Output of a DFT surrogate (not simulated directly)

At the ML-r2SCAN level, Cu4Fe4Rh (I4/mmm) shows a shear modulus G of 61 GPa.
According to ML-r2SCAN, the (001) surface plane of ZnPd4Sr2Si3 (P-4m2) has a surface energy of 1.11 J m-2.
According to ML-r2SCAN, a neutral gold monovacancy in Au3Pd7In2 (Fmmm) (Au-rich) has a formation enthalpy of 1.06 eV.
According to ML-r²SCAN+rVV10, amorphous (SrO)0.905(P2O5)0.053(GeO2)0.042 (remark: a learned potential made the glass) has a mass per unit volume of 4.41 g/cm3.
At the ML-r2SCAN level, the (100) surface plane of SnInTi4 (C2/m) shows a work function φ of 4.10 eV.
At the ML-r2SCAN level, the (011) surface plane of Au14In7Zr2Sr4 (Pmm2) shows an adsorption energy E_ads of F at the r2SCAN level of -2.17 eV.
According to ML-r²SCAN+rVV10 with HSE06 band edges, a lithium antisite on the rubidium site in NbLiRb2S4 (Fddd) (in the growth that favours it most) (remark: further charges may be stable) has a defect formation energy with EF halfway between the VBM and CBM of 0.80 eV.
According to ML-r2SCAN, Rb3SnZn2Cl9 (P-3m1) has a CBM effective mass of 0.39 m_0.
According to ML-r²SCAN+rVV10, anti-anatase-type Mo2N(100) with an Ag(111) overlayer (remark: this method failed a lab check) has an interfacial work of separation of 2.30 J m-2.
According to an ML model of a dielectric-dependent hybrid+SOC, β-Al0.75In0.25GaO3/β-Al1.5Ga0.5O3 on β-Ga2O3(−201) (remark: this method failed a lab check) has a valence band discontinuity ΔEv (positive if higher in β-Al0.75In0.25GaO3) of 0.42 eV.
According to ML-r²SCAN+rVV10 with HSE06 band edges, ML MoSSe (Se side down) on a Pb(110) electrode (remark: this method failed a lab check) has an n-type Schottky barrier height of 0.55 eV.
According to ML-r²SCAN+U, Ni3MnGe2O6 (P2_1) (remark: without LO-TO splitting) has a top zone-centre optical mode of 694 1/cm.
According to ML-r²SCAN+rVV10, amorphous Si0.51Y0.45Al0.04O1.388N0.245 (remark: a learned potential made the glass) has a mass per unit volume of 3.91 g/cm3.
According to ML-r2SCAN, BiGaCo2Nb2 (I-42d) (at 300 K) has a lattice thermal conductivity without isotope scattering of 13.0 W m⁻¹ K⁻¹.
According to ML-r2SCAN, Ti4Na2O9 (C2/m) has a CBM effective mass of 4.3 m_0.
At the ML-r²SCAN+U and HSE06 level, AlMnF5 (C2/c) shows an ion-clamped dielectric constant of 2.04.
According to ML-r2SCAN, one zirconium and one hafnium atom with their lattice sites swapped in Zr3HfN4 (P-3m1) (charge: 0) has a close anti-site pair energy of -0.07 eV.
At the ML-r2SCAN level, the (102) surface plane of Al10YCa (Pmmm) shows a work function φ of 3.91 eV.
At the ML-r²SCAN with HSE06's shift level, amorphous Ge44As30Sb19P7 (remark: a learned potential made the glass; this method failed a lab check) shows a predicted Tauc gap of 0.31 eV.
At the ML-r2SCAN level, Fe and Li on each other's sites in Li2FeGe (F-43m) (charge: 0) shows a close anti-site pair energy of 0.61 eV.
At the ML-r2SCAN level, AuPdMn2 (Pmmm) shows a K0 of 132 GPa.
At the ML-r2SCAN level, Sc5Si (P-62m) shows a plasma energy of 2.23 eV.
According to ML-r2SCAN, one barium and one molybdenum atom with their lattice sites swapped in Mo2Ba5O9 (P321) (charge: 0) has a close anti-site pair energy of 4.25 eV.
At the ML-r2SCAN level, RuYKH6 (F-43m) shows a predicted energy band gap of 2.69 eV.